Machine-learning estimates, not calculations

MgSe(100)/BiOI(001) / ML-predicted r2SCAN+rVV10 / ideal work of separation (W_sep): 0.36 J/m^2
Cu2GeTe3(101)/HfSe2(0001) / ML-predicted r2SCAN+rVV10 (remark: this method failed a lab check: work of separation) / ideal work of separation (W_sep): 0.34 J/m^2
InTaO4(010)/NaRhO2(0001) / ML-predicted r2SCAN+rVV10 / ideal work of separation (W_sep): 1.12 J/m^2
ThSe(100)/ThTe(110) / ML-predicted r2SCAN+rVV10 / ideal work of separation (W_sep): 1.15 J/m^2
TaGe2(10-10)/TaO2(100) / ML-predicted r2SCAN+rVV10 / ideal work of separation (W_sep): 1.34 J/m^2
TiSi(210)/Ag(111) / ML-predicted r2SCAN+rVV10 / ideal work of separation (W_sep): 2.01 J/m^2
Cmcm InI(010) on Pm-3m SrZrO3(100) / ML-predicted r2SCAN+rVV10 / ideal work of separation (W_sep): 0.6 J/m^2
Pt(110)/PdCoO2(01-15) / ML-predicted r2SCAN+rVV10 / ideal work of separation (W_sep): 2.98 J/m^2
CaAg(001)/HoMg(110) / ML-predicted r2SCAN+rVV10 / ideal work of separation (W_sep): 1.56 J/m^2
VIr3(100)/Cu6Sn5(001) / ML-predicted r2SCAN+rVV10 / ideal work of separation (W_sep): 4.13 J/m^2
Pm-3m VRh3(110) on F-43m CdSe(110) / ML-predicted r2SCAN+rVV10 (remark: this method failed a lab check: work of separation) / ideal work of separation (W_sep): 2.03 J/m^2